Machine-learning estimates for materials that may not exist

- monoclinic AgBrCl(010) slab (space group Cm): ML-r²SCAN+rVV10 surface energy 0.26 J m-2